Machine-learning estimates, not calculations

1. HfO2 (Pca21), Al on Hf's site next to Li on Hf's site: ML-DFT-HSE06 (remark: shallow levels aren't counted) trap level E_t − E_v (−1/−2) 1.44 eV